Surrogate-model predictions

formula; method; remark; work of separation [J/m^2]
Pt(001)–NaCl(110) interface; ML-r2SCAN+rVV10; this method failed a lab check: a work of adhesion's change between two substrates; 0.73
film of hexagonal close-packed Os(101̄1) on MgCu2-type YPt₂(110); ML-r2SCAN+rVV10; -; 3.94
film of orthorhombic YGe(010) on H-phase Ti₂AlN(0001); ML-r2SCAN+rVV10; -; 3.37
film of hexagonal VB₂(101̄1) on cubic LiBr(100); ML-r2SCAN+rVV10; this method failed a lab check: work of separation; 0.47
film of CrSi2-type NbGe₂(0001) on orthorhombic MgB₄(100); ML-r2SCAN+rVV10; this method failed a lab check: work of separation; 1.93
film of tetragonal Ti₅Te₄(110) on tetragonal ZnP₂(001); ML-r2SCAN+rVV10; this method failed a lab check: work of separation; 0.61
film of TiO₂(110) [P4₂/mnm] on β-BiF₃(101); ML-r2SCAN+rVV10; -; 0.85
film of hexagonal Nb₂GaC(0001) on cubic ZrB₁₂(100); ML-r2SCAN+rVV10; -; 4.87
film of ζ-Fe2N-type W₂C(010) on hexagonal WC(112̄0); ML-r2SCAN+rVV10; -; 5.8
P63/mcm Hf5Ge3(10-10) on Fd-3m LaRh2(110); ML-r2SCAN+rVV10; -; 4.87
Pm-3m ScF3(100) on Pm-3m BaSnO3(110); ML-r2SCAN+rVV10; -; 2.04
film of tetragonal TaO₂(100) on Fe2P-type Pd₂Si(0001); ML-r2SCAN+rVV10; -; 1.28